These calculated values have been blurred a little, so none is exact

| compound | space group | system | method | remark | binding energy (positive if they attract) (C_O(+6) + Y_Hf(-1) → C_O–Y_Hf(+5)) [eV] |
|---|---|---|---|---|---|
| polar orthorhombic HfO2 | Pca21 | nearest-neighbor pair of Y in place of one Hf atom and substitutional C on the O sublattice | approximate HSE06 | the host may rearrange around C_O–Y_Hf(+5); C_O–Y_Hf(+5) may not be converged; the host may rearrange around C_O(+6); C_O(+6) may not be converged | 0.57 |